Task: estimate the ML-r²SCAN result for Co4Si7 (R-3m).
Answer: plasma energy 5.28 eV

Task: estimate the ML-r²SCAN result for BaAg2Al5 (Immm).
Answer: plasma energy 4.78 eV

Q: What does ML-r²SCAN give for Sc3HgMo2 (Imm2)?
A: The plasma energy is 3.27 eV.

Q: What does ML-r²SCAN+rVV10 give for LaMn2As (P4/mmm)?
A: The plasma energy is 3.02 eV.